Surrogate-model predictions

compound, functional, remark, interface separation energy [J/m^2]
hexagonal NiAs(10-10)/cubic SrF2(111) junction, ML-estimated r²SCAN+rVV10, this method failed a lab check: work of separation, 0.2
Fd-3m LiGa(100) on Pnma Nb2C(100), ML-estimated r²SCAN+rVV10, -, 2.9
trigonal Te(10-10)/rock-salt MgO(100) junction, ML-estimated r²SCAN+rVV10, -, 0.4
tetragonal YSi2(103)/WC-type ZrTe(11-20) junction, ML-estimated r²SCAN+rVV10, -, 1.6
P63/mmc Tb(0001) on P63/mmc ZrNi3(0001), ML-estimated r²SCAN+rVV10, -, 3.5
P63/mmc Ru(10-10) on Pm-3m HoHg(110), ML-estimated r²SCAN+rVV10, -, 3.6
cubic ZrRu(110)/orthorhombic Y4C5(110) junction, ML-estimated r²SCAN+rVV10, -, 2.6
hexagonal Ti(0001)/orthorhombic YGe(001) junction, ML-estimated r²SCAN+rVV10, -, 2.8